Surrogate-model predictions

Q: What does ML-predicted r²SCAN+rVV10 give for a NbIr₃(110)/hexagonal C(0001) junction?
A: The ideal work of separation (W_sep) is 0.99 J/m2.

Task: estimate the ML-predicted r²SCAN+rVV10 result for a CoSi(100)/Dy(0001) junction.
Answer: ideal work of separation (W_sep) 3.62 J/m2

Task: estimate the ML-predicted r²SCAN+rVV10 result for a Co₂AlSi₂(0001)/TiSe(10-10) junction.
Answer: ideal work of separation (W_sep) 1.25 J/m2

Task: estimate the ML-predicted r²SCAN+rVV10 result for a LaH₂(110)/Ta₄N₅(001) junction.
Answer: ideal work of separation (W_sep) 1.75 J/m2